ML estimates for real and hypothetical materials (not first-principles results).

RaYbF5 (C2/c)
functional: ML-r2SCAN meta-GGA
hole polaron binding energy: 404 meV

ThSSe (P4/nmm)
functional: ML-r2SCAN shifted to the HSE06 gap
predicted absorption threshold measured from the band-gap energy: 1.203 eV

Cs2SrCr2O8 (R-3m), (0001) surface, from the bulk band edges
functional: ML-HSE06 hybrid DFT
CBM depth below vacuum: 1.53 eV

C8H10YCuO10 (P-1)
functional: ML-r2SCAN+rVV10
pressure coefficient of the band gap dE_g/dP: -7 meV/GPa

La5Y3MgMn2Se12 (P1), at 300 K
functional: ML-r2SCAN+rVV10
frequency below which phonons contribute 50% of κ_L: 34.5 cm-1

Ca2PtBiN2 (Pmmm)
functional: ML-r2SCAN meta-GGA
plasma frequency along the direction where it is lowest: 0.76 eV

Rb3VO4 (rubidium orthovanadate) (Pmn21)
functional: ML-r2SCAN+rVV10
calculated density: 3.73 g/cm3

LaMg2Cu9 (P63/mmc)
functional: ML-r2SCAN meta-GGA
speed of sound (longitudinal): 4.77 km/s

TiPd4Zn3 (P4/mmm)
functional: ML-r2SCAN meta-GGA
density of states at the Fermi energy: 0.437 per eV per atom

GaAs(110) grown on NdOBr(001)
functional: ML-r2SCAN+rVV10
dipole-induced potential shift at the interface: 0.01 eV

Na2ZrTeO6 (R3), at 300 K
functional: ML-r2SCAN meta-GGA
lattice thermal diffusivity (D_lat): 1.91 mm²/s

YNbO4 (yttrium niobate) (Cmcm)
functional: ML-r2SCAN meta-GGA
Young's modulus E: 87 GPa

Sc2CuSi6 (R-3m)
functional: ML-r2SCAN meta-GGA
net spin moment: 0.000 μ_B/atom

Bi2W3O12 (C2/c)
functional: ML-r2SCAN meta-GGA
mean vibrational frequency: 357 cm-1

PAu3Sc4O8 (P63/mmc)
functional: ML-HSE06 hybrid DFT
calculated density: 7.15 g/cm3

La3Zn2SiAgO9 (P21)
functional: ML-r2SCAN meta-GGA
net spin moment: 0.000 μ_B/atom

Sr8LaMgCoAg (P63mc)
functional: ML-r2SCAN meta-GGA
Young's modulus E: 21.3 GPa

BiNi2AlO6 (R3)
functional: ML-r2SCAN+U and HSE06
elastic stiffness C13: 116 GPa

NaHg(CN)2I (Cmcm)
functional: ML-r2SCAN shifted to the HSE06 gap + spin-orbit coupling
n_c(589 nm): 2.04

Ba4SrTa2In2O13 (P-421m)
functional: ML-r2SCAN meta-GGA
mean LO phonon frequency ω_LO: 60.3 meV

Mn2HfIn4 (Cmmm)
functional: ML-r2SCAN meta-GGA
DOS at the Fermi level (SOC included): 0.440 per eV per atom

SrYCuTeS2 (Cmcm), at 300 K
functional: ML-r2SCAN meta-GGA
κ_lat (c axis): 2.35 W/(m K)

Rh(100) on top of ZnAl2O4(110)
functional: ML-r2SCAN+rVV10 with HSE06 band edges
remark: this method failed a lab check
hole barrier height: 3.24 eV

CaZnF6 (Cm), at 300 K
functional: ML-r2SCAN meta-GGA
four-phonon percentage of the total scattering rate of heat-carrying phonons: 21.2

Rh9In2Ge (P4/mmm)
functional: ML-r2SCAN meta-GGA
calculated density: 11.7 g/cm3

KNiPO6 (P312)
functional: ML-r2SCAN meta-GGA
mean LO phonon frequency ω_LO: 57.9 meV

Ba3BiO3Cl3 (Pnma)
functional: ML-r2SCAN meta-GGA
speed of sound (longitudinal): 3.26 km/s

RaAgScS3 (Cmcm)
functional: ML-r2SCAN meta-GGA
hole polaron binding energy: 60 meV

Hf6CoTe6Ir3Au9 (Fmm2)
functional: ML-r2SCAN meta-GGA
luminous transmittance T_lum for a 10 nm thin film: 28.3 %

TiFe6F16 (C2/c)
functional: ML-r2SCAN+rVV10
vibrational free energy at 298 K: 16 meV atom⁻¹

LiAlO2 (P63/mmc)
functional: ML-r2SCAN meta-GGA
vibrational free energy at 1000 K: -114 meV atom⁻¹

TaPt2Al (C2/m)
functional: ML-r2SCAN meta-GGA
elastic stiffness C44: 89.1 GPa